Estimated by a model fitted to DFT

tetragonal W2B(001)/cubic NaCl(100) was studied in ML-estimated r2SCAN+rVV10 (remark: this method failed a lab check: work of separation), where its work of separation equals 0.49 J/m².

cubic HoHg(100)/rhombohedral Ti2O3(0001) was studied in ML-estimated r2SCAN+rVV10, where its work of separation equals 2.95 J/m².

Within ML-estimated r2SCAN+rVV10, TiN(001) bonded to LaAlO3(10−14) (remark: this method failed a lab check: a work of adhesion's change between two substrates) is found to have a work of separation of 1.25 J/m².

orthorhombic Y3Ge4(001)/orthorhombic Pt2Ge3(100) was studied in ML-estimated r2SCAN+rVV10, where its work of separation equals 2.51 J/m².

Within ML-estimated r2SCAN+rVV10, orthorhombic V2C(010)/tetragonal InGaP2(100) [zincblende (110)] (remark: this method failed a lab check: work of separation) is found to have a work of separation of 2.77 J/m².

Fd-3m Pd13Te3(100) on Fm-3m ScSb(100) was studied in ML-estimated r2SCAN+rVV10, where its work of separation equals 2.22 J/m².

Within ML-estimated r2SCAN+rVV10, Im-3m Cr(100) on I-4 Ni3P(110) is found to have a work of separation of 3.77 J/m².

Within ML-estimated r2SCAN+rVV10, rhombohedral PtCoO2(01-12)/monoclinic Ni5Ge3(100) is found to have a work of separation of 2.41 J/m².

Within ML-estimated r2SCAN+rVV10, orthorhombic YSi(001)/orthorhombic Ca2SiO4(010) (remark: this method failed a lab check: work of separation) is found to have a work of separation of 1.41 J/m².

La(001) on MoB(110) (α-MoB structure) was studied in ML-estimated r2SCAN+rVV10 (remark: this method has passed no lab check, and failed one on pairs that react), where its work of separation equals 2.78 J/m².

Within ML-estimated r2SCAN+rVV10, I4/mcm Zr2Si(101) on I-42d CdSiAs2(110) (remark: this method failed a lab check: work of separation) is found to have a work of separation of 2.39 J/m².

Within ML-estimated r2SCAN+rVV10, Pbcn V2C(010) on Pm-3m BaNbO3(111) is found to have a work of separation of 3.3 J/m².

Within ML-estimated r2SCAN+rVV10, cubic HfRu(110)/cubic LaPt2(100) is found to have a work of separation of 3.55 J/m².

Within ML-estimated r2SCAN+rVV10, tetragonal ZrSiSe(001)/cubic Ti3InN(100) is found to have a work of separation of 1.65 J/m².

Within ML-estimated r2SCAN+rVV10, trigonal PdTe2(0001)/trigonal TiSe2(0001) is found to have a work of separation of 0.35 J/m².

tetragonal Nb3B2(111)/orthorhombic Cr3C2(001) was studied in ML-estimated r2SCAN+rVV10, where its work of separation equals 5.05 J/m².

Within ML-estimated r2SCAN+rVV10, cubic Mo(110)/orthorhombic ZrSi2(001) is found to have a work of separation of 4.12 J/m².

Within ML-estimated r2SCAN+rVV10, cubic Mo(110)/cubic HfN(100) is found to have a work of separation of 3.62 J/m².

Within ML-estimated r2SCAN+rVV10, rhombohedral PtTe(0001)/cubic KBr(100) (remark: this method failed a lab check: work of separation) is found to have a work of separation of 0.28 J/m².

monoclinic MoO2(010)/cubic ScSb(100) was studied in ML-estimated r2SCAN+rVV10, where its work of separation equals 1.22 J/m².

Pnma CaTiO3(001) on Ia-3 Y2O3(110) was studied in ML-estimated r2SCAN+rVV10, where its work of separation equals 1.4 J/m².

rhombohedral Bi4Se3(0001)/tetragonal Ba4As2O(001) was studied in ML-estimated r2SCAN+rVV10 (remark: this method failed a lab check: work of separation), where its work of separation equals 0.57 J/m².

Pm-3m Cu3Au(111) on Fm-3m NbC(100) was studied in ML-estimated r2SCAN+rVV10, where its work of separation equals 2.11 J/m².

cubic ZrB12(100)/orthorhombic Ca3Ti2O7(110) was studied in ML-estimated r2SCAN+rVV10 (remark: this method failed a lab check: work of separation), where its work of separation equals 1.58 J/m².